{"formula": "TiC(100)/CoB(210)", "xc": "ML-r²SCAN+rVV10", "shortest distance across [Å]": 1.6}
{"formula": "P63mc CdS(0001)A on Pm-3m LaCd(100), fit 2", "xc": "ML-r²SCAN+rVV10", "shortest distance across [Å]": 2.8}
{"formula": "hexagonal YSi2(11-20)/SrSnO3(010)", "xc": "ML-r²SCAN+rVV10", "shortest distance across [Å]": 1.8}
{"formula": "Sr2NBr(0001)/cubic PbTiO3(100)", "xc": "ML-r²SCAN+rVV10", "shortest distance across [Å]": 2.9}
{"formula": "YOF(0001)/SrZnO2(001)", "xc": "ML-r²SCAN+rVV10", "shortest distance across [Å]": 2.2}
{"formula": "Hf2Ge(101)/body-centered cubic W(110)", "xc": "ML-r²SCAN+rVV10", "shortest distance across [Å]": 2.5}
{"formula": "Co2Si(101)/ZrSe3(001)", "xc": "ML-r²SCAN+rVV10", "shortest distance across [Å]": 2.2}
{"formula": "Pm-3m NbIr3(110) on I-42d CuInS2(110)", "xc": "ML-r²SCAN+rVV10", "shortest distance across [Å]": 2.3}
{"formula": "Im-3m Mo(110) on Fm-3m Rb2Te(110)", "xc": "ML-r²SCAN+rVV10", "shortest distance across [Å]": 2.9}
{"formula": "Fm-3m Ag(110) on P42/mnm SnO2(100)", "xc": "ML-r²SCAN+rVV10", "shortest distance across [Å]": 2.2}
{"formula": "KErS2(0001)/ZnCO3(10-14)", "xc": "ML-r²SCAN+rVV10", "shortest distance across [Å]": 2.8}
{"formula": "Ra(110)/SiO2(110) (I-42d)", "xc": "ML-r²SCAN+rVV10", "shortest distance across [Å]": 2.5}
{"formula": "ZnSe(110)/Cs2O(0001)", "xc": "ML-r²SCAN+rVV10", "shortest distance across [Å]": 3.7}
{"formula": "SnSe(111) (Cmcm)/rhombohedral Al2O3(0001)", "xc": "ML-r²SCAN+rVV10", "shortest distance across [Å]": 2.4}
{"formula": "KBr(100)/Cs(110)", "xc": "ML-r²SCAN+rVV10", "shortest distance across [Å]": 3.6}
{"formula": "ZrSiSe(001)/tetragonal YSi2(001)", "xc": "ML-r²SCAN+rVV10", "shortest distance across [Å]": 2.9}
{"formula": "PtO2(010)/SiC2N4(110)", "xc": "ML-r²SCAN+rVV10", "shortest distance across [Å]": 1.7}
{"formula": "AlF3(0001)/CuGaS2(101)", "xc": "ML-r²SCAN+rVV10", "shortest distance across [Å]": 2.0}
{"formula": "LiCl(100)/YF3(010)", "xc": "ML-r²SCAN+rVV10", "shortest distance across [Å]": 1.9}
{"formula": "Hf(10-11)/HgIn(11-20)", "xc": "ML-r²SCAN+rVV10", "shortest distance across [Å]": 2.9}
{"formula": "MoSi2(001)/Hf3Al3C5(0001)", "xc": "ML-r²SCAN+rVV10", "shortest distance across [Å]": 2.4}
{"formula": "P63mc AlN(10-10) on I-42d CaGeN2(001)", "xc": "ML-r²SCAN+rVV10", "shortest distance across [Å]": 1.9}
{"formula": "Sr2Sn(100)/Ag2BaGeS4(100)", "xc": "ML-r²SCAN+rVV10", "shortest distance across [Å]": 2.7}
{"formula": "Fm-3m ZrN(100) on Pnma CaSc2O4(001)", "xc": "ML-r²SCAN+rVV10", "shortest distance across [Å]": 2.1}
{"formula": "Ta2N(11-2-1)/Ag2O(100)", "xc": "ML-r²SCAN+rVV10", "shortest distance across [Å]": 1.9}
{"formula": "NiF2(100)/KSmS2(0001)", "xc": "ML-r²SCAN+rVV10", "shortest distance across [Å]": 2.7}
{"formula": "CsAu(110)/CuBS2(101), fit 2", "xc": "ML-r²SCAN+rVV10", "shortest distance across [Å]": 2.4}
{"formula": "IrGe4(10-11)/Ca3GeO(121)", "xc": "ML-r²SCAN+rVV10", "shortest distance across [Å]": 2.4}
{"formula": "HfSi2(010)/LaMg3(110)", "xc": "ML-r²SCAN+rVV10", "shortest distance across [Å]": 2.7}
{"formula": "Pm-3m KMgF3(100) on P6322 BaAl2O4(0001)", "xc": "ML-r²SCAN+rVV10", "shortest distance across [Å]": 1.9}
{"formula": "Ti2AlN(0001)/ZrH2(112), fit 4", "xc": "ML-r²SCAN+rVV10", "shortest distance across [Å]": 2.0}
{"formula": "I-42d CuAlSe2(101) on Fm-3m PbS(100)", "xc": "ML-r²SCAN+rVV10", "shortest distance across [Å]": 2.2}